# Properties predicted by machine learning for real and hypothetical materials

Ti4SiB7 in Cmcm | ML-r²SCAN | bulk modulus B: 242 GPa
ordered Mg0.75Zn0.25Ga2Te4 in P-4 | ML-r²SCAN | bulk modulus B: 30.8 GPa
La2Ge3C9S21 in P1 | ML-r²SCAN | bulk modulus B: 14.5 GPa
Sc4AgAuIn2 in R-3m | ML-r²SCAN | bulk modulus B: 86 GPa
Ti2Ta2CN3 in P4/mmm | ML-r²SCAN | bulk modulus B: 322 GPa
BaLaGaO4 in I4mm | ML-r²SCAN | bulk modulus B: 137 GPa
InAl2GeO6 in R-3 | ML-r²SCAN+U | bulk modulus B: 163 GPa
Y4ScAu5 in P4/mmm | ML-r²SCAN | bulk modulus B: 97 GPa